crystalline MoTiC2 on amorphous Al2O3
functional: ML-r²SCAN
remark: a learned potential made the glass; this method failed a lab check
eWF: 4.17 eV

Hf on an a-HfSiO₄ substrate, with 4.5 interfacial O atoms per nm²
functional: ML-r²SCAN
remark: a learned potential made the glass; this method failed a lab check
eWF: 3.88 eV

LaTi on an a-SiO₂ substrate
functional: ML-r²SCAN
remark: a learned potential made the glass; this method failed a lab check
eWF: 3.08 eV

W3Au on amorphous HfO2
functional: ML-r²SCAN
remark: a learned potential made the glass; this method failed a lab check
eWF: 4.15 eV

BeTi on an a-SiO₂ substrate
functional: ML-r²SCAN
remark: a learned potential made the glass; this method failed a lab check
eWF: 3.74 eV

largely disordered LaRu on an a-Al₂O₃ substrate
functional: ML-r²SCAN
remark: a learned potential made the glass; this method failed a lab check
eWF: 3.19 eV

Au₃Hf on an a-HfO₂ substrate, with 7 interfacial O atoms per nm²
functional: ML-r²SCAN
remark: a learned potential made the glass; this method failed a lab check
eWF: 4.79 eV

Pd3Co on amorphous Al2O3 with 4.5 O/nm² between them
functional: ML-r²SCAN
remark: a learned potential made the glass; this method failed a lab check
eWF: 5.93 eV